hexagonal sodium arsenide (0001)/cubic carbon(111) interface, lattice match 2 / ML-r2SCAN+rVV10 with HSE06 band edges / band offset VBM(film) − VBM(substrate) 1.10 eV
tetragonal Ta2Ni(110)/trirutile magnesium antimonate (100) interface / ML-r2SCAN+rVV10 with HSE06 band edges (remark: this method failed a lab check) / n-type SBH -0.40 eV
KMn5O13 [P21] / ML-r2SCAN+U / me* 10.9 m₀
TlRb3Cl6 [#146] / ML-DFT-r2SCAN / hole eff. mass 14.4 m₀
non-crystalline Si–La–B–O (17.9 at.% Si, 10.9 at.% La, 7.7 at.% B and 63.6 at.% O) / ML-r2SCAN+rVV10 (remark: a learned potential made the glass) / density 3.75 g/cm^3
(109)-oriented Au3K7O2 surface [#139] / ML-DFT-r2SCAN / surface energy σ 0.23 J m-2
Y0.5Bi0.5Al0.5Lu0.5O3/lead titanate heterostructure (substrate: LaScO3(001)) / an ML model of a dielectric-dependent hybrid+SOC (remark: this method failed a lab check) / band offset CBM(second layer) − CBM(first layer) -1.48 eV
tetragonal tin(101) on top of hexagonal zinc sulfide (0001)A [4H polytype] / ML-r2SCAN+rVV10 (remark: this method failed a lab check) / interface separation energy 0.80 J m-2
PbAlTa3SeO [#166] / ML-r2SCAN+rVV10 / ωp 2.86 eV
hexagonal ruthenium(10-11)/hexagonal cadmium sulfide (10-10) interface / ML-r2SCAN+rVV10 with HSE06 band edges (remark: this method failed a lab check) / n-type SBH 0.18 eV
orthorhombic copper monotelluride (001) on top of monoclinic Cu2SiSe3(010) / ML-r2SCAN+rVV10 (remark: this method failed a lab check) / interface separation energy 0.24 J m-2
Ba2BeRhO6 [I4/m] / ML-DFT-r2SCAN / me* 1.77 m₀
non-crystalline AsSbSe (atomic ratio As:Sb:Se = 37:16:47) / ML-r2SCAN+rVV10 (remark: a learned potential made the glass) / Young's modulus 17.9 GPa
Au6TlCs3S5 [#157] / ML-r2SCAN+rVV10 / isotopically pure average lattice thermal conductivity at room temperature (r2SCAN, BTE) 0.39 W m-1 K-1
Si33C31 [#215] / ML-DFT-r2SCAN / compression modulus 221 GPa
LaPt2/beryllium telluride (001) metal-semiconductor junction / ML-r2SCAN with HSE06 band edges (remark: this method failed a lab check) / n-type SBH 1.55 eV